Approximate values: calculated results with some random noise added.

Our approximate DFT-HSE06 estimate of the transition level above valence band (-2/-3) for Sr on Hf's site next to Ta on Hf's site in HfZrO4 (Pc, an ordered alloy) is 4.9 eV.
In the case of vacancy-mediated Sb diffusion on the Ge sublattice in diamond-cubic germanium (q = -2, unpaired electrons: 1) (remark: At the lowest form or the saddle a carrier is only weakly bound, and spreads over much of the supercell; The program warned of excitonic_instability at the lowest form or on the highest hop, so an electronic state may not be the lowest), the top of the highest hop in which the guest moves from approximate DFT-HSE06 is about 0.8 eV.
The approximate r²SCAN+rVV10 with HSE06 band edges valence offset (film less substrate) for R-3m Ba3P2O8(01-15) on Pnma BaH2(011) is about -2.47 eV.
For vacancy-mediated Ta diffusion on the Ag sublattice in fcc silver (remark: The lowest form has the vacancy as far from the guest as the definition allows, so they may repel, and be kept together only by the definition), the solute-vacancy binding energy (positive if they attract) expected from approximate DFT-r2SCAN is about 0.02 eV.
The approximate DFT-HSE06 migration barrier (in all three dimensions) for Sb migration by the interstitial mechanism in AlAs (F-43m, zinc-blende, charge -1) (remark: In r2SCAN a form with the displaced host atom further from the guest, or the host further rearranged, lies up to 0.6 eV below the lowest compact form) is about 0.7 eV.
For C on O's site next to Sn on In's site in bixbyite In2O3 (Ia-3), approximate DFT-HSE06 gives the metastable transition level below conduction band (+1/0) as 0.46 eV.
Here the segregation energy (from the interior of In0.5Ga0.5As) for Cl_i at the In0.5Ga0.5As/InP(001) heterointerface (1.43×10¹⁴/cm²) (remark: a nearly equal site gives another shift) is given by approximate DFT-HSE06 as 0.2 eV.
